# Neural-network predictions for materials that may not exist (not calculations)

* Ca₂SiS₈O₂₈ (space group #14): ML-DFT (r2SCAN) high-frequency dielectric constant ε_∞ 2.35
* Fe₂O(NO₃)₄ (space group #5): ML-r²SCAN+U and HSE06 high-frequency dielectric constant ε_∞ 2.80
* Ag₂ZnCoS₃ (space group #9): ML-hybrid DFT (HSE06) high-frequency dielectric constant ε_∞ 6.56
* ordered Hg₀.₂₅Mg₀.₇₅Y₂Te₄ (space group #115): ML-DFT (r2SCAN) electronic part of the relative permittivity at the r²SCAN level 7.53
* Na3Be2ZnP3 (space group Cmcm): ML-hybrid DFT (HSE06) high-frequency dielectric constant ε_∞ 6.57
* MgGa₂TiO₆ (space group #146): ML-DFT (r2SCAN) high-frequency dielectric constant ε_∞ 4.41
* Ag2In2SiSe6 (space group Cc): ML-DFT (r2SCAN) electronic part of the relative permittivity at the r²SCAN level 7.14
* Al₂WO₆ (space group #62): ML-DFT (r2SCAN) high-frequency dielectric constant ε_∞ 4.25
* Ca₃CdTe₄ (space group #166): ML-DFT (r2SCAN) electronic part of the relative permittivity at the r²SCAN level 6.97
* Sr₂Bi₂Se₅ (space group #164): ML-DFT (r2SCAN) electronic part of the relative permittivity at the r²SCAN level 9.0
* CaFeO₂ (space group #1): ML-hybrid DFT (HSE06) high-frequency dielectric constant ε_∞ 4.15
* ordered Al₁.₅In₀.₅Te₁.₁₂₅Se₁.₅S₀.₃₇₅ (space group #145): ML-r²SCAN and r²SCAN+rVV10 high-frequency dielectric constant ε_∞ 6.13